Approximate values from a learned model for materials that may not exist:

crystal; functional; remark; work of separation [J/m²]
cubic manganese sulfide (100) deposited on cubic strontium fluoride (110); ML-r2SCAN+rVV10; this method failed a lab check; 0.63